Estimates, from a fitted model

# ML-estimated lattice constant a [Angstrom]
LiGe4Ir (I4/mcm, No. 140) is 6.64
HoMn6In6 (P6/mmm, No. 191) is 6.87
PdCl6O2 (Ia-3, No. 206) is 9.44
Ba0.49Sr0.51ZrSe3 (Pm-3m, No. 221) is 6.033
Hf1.4Nb0.6Al0.5Ag0.5C (P6_3/mmc, No. 194) is 3.335
Ce0.96Pr0.04Sc0.88Sb (I4/mmm, No. 139) is 4.521
MgZnCu2 (Fm-3m, No. 225) is 5.943
Gd0.69Y0.31VO4 (I4_1/amd, No. 141) is 7.21
ZrAl2.96Ga0.04 (I4/mmm, No. 139) is 3.976
Rb6CoBr8 (Fm-3m, No. 225) is 10.85
cubic perovskite RbSrF3 is 4.780
BaSrAg2Te2F2 (P4mm, No. 99) is 4.497
P213 PHg3O4I is 8.25
I4/m Nd8Ca5Fe4O21 is 7.39
Mg1.99Ni0.01ZnCoO4 (Fm-3m, No. 225) is 4.018
CaZr4P6O24 (R-3, No. 148) is 9.77
P4/nmm LaPd0.78Cl0.22Sb2 is 5.678
Cs2RbCoF6 (Fm-3m, No. 225) is 9.38
Li0.96Mn0.04AsF6 (R-3, No. 148) is 5.187
R-3c Ba3ZnRhO6 is 9.83
Mo2BSb3O12 (P6_3/m, No. 176) is 8.75
Zn6Si6Se24H12 (R-3, No. 148) is 7.82